Neural-network predictions for known or invented materials (not first-principles results)

Within ML-r²SCAN, Ba2Mg4ZnSi3 in P-4m2 is found to have an elastic stiffness constant C12 of 23 GPa.